Neural-network predictions for known or invented materials:

At the ML-DFT (r2SCAN) level, Co2Cr4Sc2BaSe12 (P-1) (remark: without LO-TO splitting) shows a maximum zone-center phonon frequency (no LO-TO splitting) of 286 1/cm.

At the ML-r2SCAN+rVV10 level, FeGa3Sb3S10 (C2/m) shows an average LTC at 300 K excluding isotope scattering, from r2SCAN Boltzmann transport calculations of 1.4 W/m-K.